Neural-network predictions (not first-principles results)

At the ML-DFT (r2SCAN) level, a (201)-oriented Y₂CuGe₂ surface [C2/m] shows a surface energy of 1.16 J/m².